Machine-learning estimates, not calculations

Ti5Si4(100) [P41212] on praseodymium oxysulfide (0001) [P-3m1] / surrogate r2SCAN+rVV10 (remark: this method failed a lab check: work of separation) / work of separation: 1.75 J/m²
diyttrium carbide (0001) [R-3m] on lithium chloride (100) [Fm-3m] / surrogate r2SCAN+rVV10 (remark: this method failed a lab check: work of separation) / work of separation: 0.3 J/m²
dinickel boride (110) [I4/mcm] on LaAsTe(100) [Pnma] / surrogate r2SCAN+rVV10 (remark: this method failed a lab check: work of separation) / work of separation: 2.38 J/m²
barium metaniobate (001) [C2221] on KLaO2(0001) [R-3m] / surrogate r2SCAN+rVV10 / work of separation: 1.05 J/m²
TiIr3(111) [Pm-3m] on KLaTe2(0001) [R-3m] / surrogate r2SCAN+rVV10 (remark: this method failed a lab check: work of separation) / work of separation: 0.42 J/m²
Pnma TiSi(210) on P41212 SiO2(001) / surrogate r2SCAN+rVV10 (remark: this method failed a lab check: work of separation) / work of separation: 1.95 J/m²
bismuth(0001)/Pt-terminated PtCoO2(0001) (delafossite type) interface / surrogate r2SCAN+rVV10 (remark: this method has passed no lab check, and failed one on pairs that react) / work of separation: 2.77 J/m²
copper disulfide (110) [Pa-3] on Zr3Al3C5(0001) [P63/mmc] / surrogate r2SCAN+rVV10 / work of separation: 2.35 J/m²
TbHg(100) [Pm-3m] on YAg(100) [Pm-3m] / surrogate r2SCAN+rVV10 / work of separation: 2.82 J/m²
RbLuO2(0001) [R-3m] on indium phosphide (110) [F-43m] / surrogate r2SCAN+rVV10 / work of separation: 0.35 J/m²
Fd-3m YPt2(111) on Fd-3m LaPt2(111) / surrogate r2SCAN+rVV10 / work of separation: 3.76 J/m²
vanadium(110)/Si-terminated ruthenium monosilicide (111) (caesium chloride type) interface / surrogate r2SCAN+rVV10 (remark: this method has passed no lab check, and failed one on pairs that react) / work of separation: 4.5 J/m²
SrMg(110) [Pm-3m] on iron(100) [Im-3m] / surrogate r2SCAN+rVV10 / work of separation: 2.02 J/m²
Fm-3m Li2Te(111) on Fd-3m Ge(100) / surrogate r2SCAN+rVV10 / work of separation: 0.52 J/m²
silver selenate (001) [Fddd] on lead selenide (100) [Fm-3m] / surrogate r2SCAN+rVV10 / work of separation: 0.69 J/m²
MgPd(111) [Pm-3m] on PdCoO2(0001) [R-3m] / surrogate r2SCAN+rVV10 / work of separation: 3.77 J/m²
BaAgP(10-10) [P63/mmc] on indium arsenide (110) [F-43m] / surrogate r2SCAN+rVV10 / work of separation: 0.8 J/m²
SrSn(010) [Cmcm] on tin(101) [I41/amd] / surrogate r2SCAN+rVV10 / work of separation: 0.96 J/m²
Fm-3m Ir(100) on Im-3m Na(110) / surrogate r2SCAN+rVV10 / work of separation: 1.98 J/m²
LaRh2(111) [Fd-3m] on lanthanum aluminate (10-11) [R-3c] / surrogate r2SCAN+rVV10 (remark: this method failed a lab check: work of separation) / work of separation: 1.87 J/m²
Pmmn Cu3Sn(100) on I4/mmm NbGa3(101) / surrogate r2SCAN+rVV10 / work of separation: 2.68 J/m²
ruthenium diantimonide (010) [Pnnm] on copper indium oxide (01-12) [R-3m] / surrogate r2SCAN+rVV10 / work of separation: 1.27 J/m²
palladium silicide (11-21) [P-62m] on zinc telluride (110) [F-43m] / surrogate r2SCAN+rVV10 (remark: this method failed a lab check: work of separation) / work of separation: 0.89 J/m²
Ni2In3(01-11) [P-3m1] on lithium(110) [Im-3m] / surrogate r2SCAN+rVV10 / work of separation: 1.87 J/m²